Machine-learning estimates, not calculations

Task: estimate the estimated r2SCAN+rVV10 result for the hexagonal BaAg5(0001)/trigonal Pd3P2S8(0001) interface (remark: this method failed a lab check: work of separation).
Answer: work per unit area to separate the interface into two free surfaces 0.64 J/m2

Task: estimate the estimated r2SCAN+rVV10 result for the C15 ScNi2(111)/trigonal SrZn2P2(0001) interface (remark: this method failed a lab check: work of separation).
Answer: work per unit area to separate the interface into two free surfaces 2.26 J/m2

Task: estimate the estimated r2SCAN+rVV10 result for the rhombohedral Ge4As2Te7(0001)/cubic Cs2PbCl6(111) interface.
Answer: work per unit area to separate the interface into two free surfaces 0.24 J/m2

Q: What does estimated r2SCAN+rVV10 give for I4/mcm Hf2Ge(112) on Pnma SrCO3(001) (remark: this method failed a lab check: work of separation)?
A: The work per unit area to separate the interface into two free surfaces is 1.44 J/m2.

Task: estimate the estimated r2SCAN+rVV10 result for the orthorhombic Y3Ge5(001)/tetragonal BaZrN2(001) interface (remark: this method failed a lab check: work of separation).
Answer: work per unit area to separate the interface into two free surfaces 0.85 J/m2

Q: What does estimated r2SCAN+rVV10 give for the cubic Pd3Sn(110)/rutile IrO2(100) interface?
A: The work per unit area to separate the interface into two free surfaces is 2.15 J/m2.

Q: What does estimated r2SCAN+rVV10 give for the pyrite-type CuS2(110)/orthorhombic PbZrO3(100) interface (remark: this method failed a lab check: work of separation)?
A: The work per unit area to separate the interface into two free surfaces is 0.53 J/m2.

Task: estimate the estimated r2SCAN+rVV10 result for the L12 VIr3(100)/B2 HoMg(100) interface.
Answer: work per unit area to separate the interface into two free surfaces 4.69 J/m2

Task: estimate the estimated r2SCAN+rVV10 result for the orthorhombic YGe3(010)/α-NdB3O6(10-1) interface (remark: this method failed a lab check: work of separation).
Answer: work per unit area to separate the interface into two free surfaces 1.19 J/m2

Task: estimate the estimated r2SCAN+rVV10 result for the hexagonal NbSe2(0001)/orthorhombic ZrPtGe(001) interface.
Answer: work per unit area to separate the interface into two free surfaces 1.32 J/m2

Q: What does estimated r2SCAN+rVV10 give for Ti(0001) on Zr-terminated Zr2SnC(0001) (211 MAX type) (remark: this method has passed no lab check, and failed one on pairs that react)?
A: The reversible work per unit area to separate the interface into two free surfaces is 3.91 J/m2.

Task: estimate the estimated r2SCAN+rVV10 result for P4/mmm FePd(001) on Pm-3n Nb3Pt(100).
Answer: work per unit area to separate the interface into two free surfaces 4.88 J/m2

Q: What does estimated r2SCAN+rVV10 give for Pt3Sn(111) on SrMoO4(112) (scheelite type) (remark: this method failed a lab check: a work of adhesion's change between two substrates)?
A: The reversible work per unit area to separate the interface into two free surfaces is 0.67 J/m2.

Q: What does estimated r2SCAN+rVV10 give for P42/nmc HfO2(100) on P6/mmm Li3N(10-10)?
A: The work per unit area to separate the interface into two free surfaces is 1.83 J/m2.

Task: estimate the estimated r2SCAN+rVV10 result for the Cu3Au-type PaIr3(100)/tetragonal ZnSiAs2(110) interface (remark: this method failed a lab check: work of separation).
Answer: work per unit area to separate the interface into two free surfaces 3.41 J/m2

Q: What does estimated r2SCAN+rVV10 give for the MAX-phase Ti2GaN(0001)/tetragonal Hf3Si2(111) interface?
A: The work per unit area to separate the interface into two free surfaces is 4.29 J/m2.